Estimates for ideal, clean interfaces

estimated r2SCAN+rVV10 run on NdZn(100) (Pm-3m)/NaScO₂(10-14) (R-3m) interface (remark: this method failed a lab check: work of separation) finished: work of separation (WoS) = 0.9 J/m2